Formula & Symmetry & Method & Predicted band gap [eV] \\
\hline
Rb$_3$Sc$_{12}$SnS$_{17}$ & I4/m & ML-HSE06 & 0.00 \\
AuGaS$_2$ & Pc & ML-G0W0 with spin-orbit coupling & 2.51 \\
CaGe$_2$O$_3$ & Pcca & ML-HSE06 & 3.33 \\
CsRbHfO3 & Pnma & ML-evGW0 & 6.46 \\
ordered Mg$_7$BeSi$_3$Sb$_{3.5}$P$_{0.5}$ & P$\bar{1}$ & ML-HSE06 & 0.91 \\
ordered Mg$_{0.75}$Hg$_{0.25}$S & Pmn2$_1$ & ML-HSE06 & 3.24 \\
CsNiCeTe$_3$ & Cmcm & ML-HSE06 & 0.77 \\
orthorhombic Fe$_{3}$Mn$_{4}$Y & Pmmm & ML-HSE06 & 0.00 \\
LuHfPO6 & P212121 & ML-HSE06 & 6.67 \\
Fe$_2$SrOsO$_6$ & P2$_1$/c & ML-HSE06 & 1.31 \\
Ba2Mg3Mn9SnAsO18 & C2/c & ML-HSE06 & 2.84 \\
C$_{10}$H$_8$N$_2$O$_2$Mo & P$\bar{1}$ & ML-HSE06 & 3.08 \\
triclinic BaF$_{6}$Nb & P-1 & ML-HSE06+D3 & 2.38 \\
Fe(NO$_3$)$_2$ & P$\bar{1}$ & ML-GW (G₀W₀@r²SCAN) & 3.03 \\
Mg6Ag2Sn6Te2Se15 & P21/c & ML-HSE06 & 0.32 \\
BaSr$_3$V$_3$Ag$_4$GeTe$_{12}$ & R$\bar{3}$m & ML-HSE06 & 0.00 \\